Co2As3Ru14Rh (Im-3m), neutral Ru vacancy, Ru-rich by ML-r2SCAN → ΔEf 0.9 eV